Machine-learning estimates, not calculations

Task: estimate the surrogate HSE result for the complex formed by a Si vacancy defect and a Mg-for-Si substitution (Vac_{Si}–Mg_{Si}) in quartz (SiO2) (space group P3221).
Answer: binding energy (E_F at midgap, energy released on pairing) 2.12 eV

Task: estimate the ML-HSE result for the complex formed by a Sr-for-Zn substitution and a F-for-O substitution (Sr_{Zn}–F_{O}) in ZnO.
Answer: binding energy (neutral pair from neutral constituents, energy released on pairing) 0.28 eV

Task: estimate the estimated HSE result for Re on Cu's site next to interstitial Ni in Cu2O (space group Pn-3m).
Answer: binding energy (E_F at the CBM, energy released on pairing) 0.27 eV

Task: estimate the surrogate HSE result for the complex formed by interstitial Cl and a Ti-for-Al substitution (Cl_{i}–Ti_{Al}) in AlN.
Answer: binding energy (neutral pair from neutral constituents, energy released on pairing) 1.77 eV

Q: What does ML-predicted HSE give for Mn on Ti's site next to Na on Ti's site in anatase TiO2 (space group I41/amd)?
A: The binding energy (neutral pair from neutral constituents, energy released on pairing) is 0.54 eV.

Q: What does ML-estimated HSE give for Sn on Ga's site next to interstitial Fe in wurtzite GaN (space group P63mc)?
A: The binding energy ((Sn_{Ga}-Fe_{i})^{2+} from Sn_{Ga}^{+} + Fe_{i}^{+}, energy released on pairing) is -0.59 eV.

Task: estimate the ML-estimated HSE result for the complex formed by interstitial Ni and interstitial Cl (Ni_{i}–Cl_{i}) in CdTe.
Answer: binding energy ((Cl_{i}-Ni_{i})^{2+} from Cl_{i}^{+} + Ni_{i}^{+}, energy released on pairing) 0.09 eV

Q: What does ML-HSE give for the complex formed by a Ta-for-W substitution and a Sn-for-W substitution (Ta_{W}–Sn_{W}) in 2H-WSe2?
A: The binding energy ((Sn_{W}-Ta_{W})^{2-} from Sn_{W}^{-} + Ta_{W}^{-}, energy released on pairing) is -0.48 eV.